compound  symmetry  method  shear elastic modulus [GPa]
Sr4Y2In9PO23  P2/c  ML-r²SCAN  51